# Learned estimates of DFT results for known or invented materials (not first-principles results)

Tl2GeTe3WO15 in No. 166, Tl-site Zr by ML-r²SCAN with HSE06 band edges (remark: further charges may be stable) => E(0/1+) - E_VBM 2.91 eV
Sc3Ge6SbTe12 in No. 12 by ML-HSE06 with spin-orbit coupling => predicted electronic band gap 0.78 eV
Ga3Co4Al in P4/mmm, (100) surface by ML-r2SCAN meta-GGA => ΔE_ads(HCOO) at the r²SCAN level -2.28 eV
K3TaO4 in P-1, (01-2) surface by ML-r²SCAN+rVV10 => ionization potential (IP) 4.35 eV
Ti2V4Au3C3 (titanium vanadium gold carbide) in No. 15, (010) face by ML-r2SCAN meta-GGA => ΔE_ads(CO) at the r²SCAN level -2.01 eV
amorphous S69La26P5 oxide by ML-r²SCAN+rVV10 (remark: a learned potential made the glass) => tensile modulus 46.5 GPa
Hf2Nb11InGe8B3 in No. 162 by ML-r2SCAN meta-GGA => bare plasma frequency ω_pl 2.54 eV
NH5B9Br5Cs(001) surface in No. 129, from the bulk band edges by ML-HSE06 hybrid DFT => ionization potential (IP) 6.54 eV
TiN (001)/Ni2B (101) interface by ML-r²SCAN+rVV10 (remark: this method failed a lab check) => interface separation energy 2.65 J m⁻²
CdSe2 (cadmium selenide) in No. 205, temperature: 300 by ML-r²SCAN+rVV10 => directionally averaged lattice thermal conductivity κ_l at 300 K for a monoisotopic composition (Peierls–Boltzmann equation, r2SCAN) 1.63 W/m·K
amorphous Zn0.68Hf0.16Sn0.09In0.07O1.285 by ML-r²SCAN+rVV10 (remark: a learned potential made the glass) => tensile modulus 108 GPa
NiSi2/ZnO (000-1) interface by ML-r2SCAN meta-GGA => interfacial energy -1.37 J m⁻²
TiHgO3 (titanium mercury oxide) in No. 148, T = 300 K by ML-r²SCAN+U => lattice thermal conductivity κ_l in the absence of isotopic disorder 3.19 W/m·K
Ag3(CrO4)F in No. 215 by ML-HSE06 hybrid DFT => ε_∞ 4.45
HfGe2N4(10-11) surface in No. 166, from the bulk band edges by ML-r2SCAN meta-GGA => ionization potential (IP) 5.78 eV
Na3Ir2In3 intermetallic in No. 160 by ML-r²SCAN+rVV10 => predicted electronic band gap 0.00 eV
Ru3Co on amorphous HfSiO4 by ML-r2SCAN meta-GGA (remark: a learned potential made the glass; this method failed a lab check) => effective metal work function 4.65 eV
CaSb4O8 in No. 8 by ML-r²SCAN+U (remark: without LO-TO splitting) => ω_max(Γ) 717 cm-1
Cu (111)/AlF3 (11−20) interface by ML-r²SCAN+rVV10 with HSE06 band edges => Φ_Bn 1.78 eV
amorphous W78P14Y8 by ML-r2SCAN meta-GGA (remark: a learned potential made the glass; the modulus is about 15% above a fully relaxed glass's) => tensile modulus 188 GPa
NbRh3 on 4H-SiC(000-1) by ML-r2SCAN meta-GGA => interfacial energy 0.79 J m⁻²
Nb3Ni3SbP in I4/m by ML-r2SCAN meta-GGA => resistivity ρ at 300 K 75 μΩ-cm
Sm3RhPt5 intermetallic in No. 74, neutral vacancy on the Rh sublattice, Rh-rich by ML-r2SCAN meta-GGA => energy of formation 1.20 eV
Ru2P/InGaP2 (001) interface by ML-r2SCAN meta-GGA => interfacial energy 0.67 J m⁻²